Surrogate-model predictions

ceria (CeO2) (space group Fm-3m), P on Ce's site next to interstitial Ce by surrogate HSE06 => E_bind (positive = bound) for P_Ce• + Ce_i••• → (P_Ce–Ce_i)•••• 0.77 eV
bixbyite indium(III) oxide, complex formed by a B atom occupying an In lattice site and a Sc atom occupying an In lattice site (B_In–Sc_In) by ML-HSE06 => E_bind (positive = bound) for neutral defects 0.11 eV
monoclinic ZrO2 (space group P21/c), Be on Zr's site next to Zn on Zr's site by estimated HSE06 => E_bind (positive = bound) for Be_Zr× + Zn_Zr× → (Be_Zr–Zn_Zr)× 1.51 eV
hexagonal gallium nitride, complex formed by a S atom occupying a N lattice site and a vacant Ga site (S_N–Va_Ga) by estimated HSE06 => E_bind (positive = bound) for Fermi level in the middle of the gap 2.35 eV
bromellite (beryllium oxide), complex formed by a C atom occupying an O lattice site and a F interstitial defect (C_O–F_i) by estimated HSE06 => E_bind (positive = bound) for C_O•• + F_i× → (C_O–F_i)•• 4.41 eV
carbon (space group Fd-3m), complex formed by a substitutional Hf atom and a Cu interstitial defect (Hf_C–Cu_i) by surrogate HSE06 => E_bind (positive = bound) for Hf_C× + Cu_i′ → (Hf_C–Cu_i)′ 1.31 eV
c-boron nitride, complex formed by a Be atom occupying a B lattice site and a F atom occupying a N lattice site (Be_B–F_N) by surrogate HSE06 => E_bind (positive = bound) for Fermi level at the valence band maximum 2.45 eV
zinc-blende gallium phosphide, complex formed by a Ca atom occupying a Ga lattice site and a Mo atom occupying a Ga lattice site (Ca_Ga–Mo_Ga) by estimated HSE06 => E_bind (positive = bound) for Ca_Ga′ + Mo_Ga• → (Ca_Ga–Mo_Ga)× 0.47 eV
CuAu-type In0.5Ga0.5As, complex formed by a P atom occupying a Ga lattice site and a Sn atom occupying an In lattice site (P_Ga–Sn_In), ordered arrangement of the alloy atoms by surrogate HSE06 => E_bind (positive = bound) for P_Ga•• + Sn_In• → (P_Ga–Sn_In)••• -0.56 eV
diamond cubic silicon, complex formed by a Cr interstitial defect and a F interstitial defect (Cr_i–F_i) by estimated HSE06 => E_bind (positive = bound) for Cr_i• + F_i′ → (Cr_i–F_i)× 1.06 eV
hexagonal lanthana, complex formed by a C atom occupying a La lattice site and an O-on-La antisite defect (C_La–O_La) by ML-HSE06 => E_bind (positive = bound) for C_La•• + O_La••• → (C_La–O_La)••••• 0.5 eV
wurtzite aluminum nitride (space group P63mc), complex formed by a Cl atom occupying a N lattice site and a K atom occupying an Al lattice site (Cl_N–K_Al) by estimated HSE06 => E_bind (positive = bound) for Cl_N• + K_Al′′ → (Cl_N–K_Al)′ 2.06 eV